Surrogate-model predictions

Crystal & Method & W_sep [J/m^2] \\
\hline
Au (111) (Fm-3m)/PaIr3 (100) (Pm-3m) & estimated r²SCAN+rVV10 & 2.93 \\